{"compound": "film of Al(001) on Nb2C(01−11)", "method": "ML-r2SCAN+rVV10", "vertical distance across the interface [Å]": 1.98}